# Predictions of a model fitted to DFT

## orthorhombic Ag2SnSe2S (Cmc2_1), neutral S-site vacancy, μ_S at the S-rich limit
ML-r2SCAN+rVV10 results
formation energy before relaxation: 2.7 eV

## Y2WCrSi2C (Cm)
ML-r²SCAN results
mean interband ε″ (800–2500 nm): 28

## tetragonal ordered In0.5Al0.5P (I-42d), antisite Al on the In sublattice, under the most favorable growth conditions for the defect
ML-r2SCAN with HSE06 band edges results
remark: further charges may be stable
charge-state 0 formation energy (E_F at the VB maximum): 0.0 eV

## MnFe4Si10B7Ru35 (P4/mbm)
ML-r²SCAN results
energy advantage of parallel spin alignment over the best alternative arrangement: -34 meV per magnetic atom

## trigonal BaSrH3Br (P3m1)
ML-r²SCAN results
in-plane (ab) electron effective mass: 0.6 mₑ

## orthorhombic Zr2BeAl4Cr2O14 (Immm), at T = 300 K
ML-r²SCAN results
lattice thermal diffusivity: 3.8 mm²/s

## monoclinic Ba6ScNi3Sb12Pt11 (Cm)
ML-r2SCAN+rVV10 results
total DOS at the Fermi energy calculated with SOC: 0.46 per eV per atom

## BaCdCo2Br8 (P42nm)
ML-r2SCAN+U results
effective mass of holes in the c direction: 6 mₑ

## tetragonal CaZn2Sn2 (P4/nmm)
ML-r²SCAN results
CIE L*: 80

## orthorhombic SrTa8N14 (Cmcm)
ML-r²SCAN results
phonon contribution to the Helmholtz free energy (T = 600 K): -43 meV per atom

## cubic ordered Mg0.75Zn0.25Se (P-43m), neutral Se-site vacancy
ML-r2SCAN+rVV10 results
change in total supercell magnetisation on introducing a vacancy: 0.00 μ_B

## tetragonal NaCd2GaS4 (I-42m), at T = 300 K
ML-r2SCAN+rVV10 results
isochoric heat capacity Cv: 1.6 MJ/(m³ K)

## tetragonal SrCaAlTaO6 (I-4)
ML-r²SCAN results
m_h* (ab plane): 2.5 mₑ

## Sr5Ti2N6 (P-1)
ML-r2SCAN + SOC results
spin-splitting coefficient α_VB: 0.000 eV Å

## orthorhombic Y2Ni2Ga (Immm)
ML-r²SCAN results
stiffness coefficient c13: 75 GPa

## BaRu2P2 (Cc)
ML-r²SCAN results
stiffness coefficient c44: 41 GPa